Machine-learning estimates, not calculations

Q: What does estimated r²SCAN+rVV10 give for a film of Al(100) on Bi2MoO6(100) (remark: this method failed a lab check: work of separation)?
A: The work of separation is 1.04 J/m².

Q: What does estimated r²SCAN+rVV10 give for a film of Mn2Au(110) on AlF3(10-11) (remark: this method failed a lab check: work of separation)?
A: The work of separation is 0.85 J/m².

Task: estimate the estimated r²SCAN+rVV10 result for a film of Cs(111) on YCu5(0001).
Answer: work of separation 0.86 J/m²

Task: estimate the estimated r²SCAN+rVV10 result for a film of YGe(010) on PdAs2(110).
Answer: work of separation 2.18 J/m²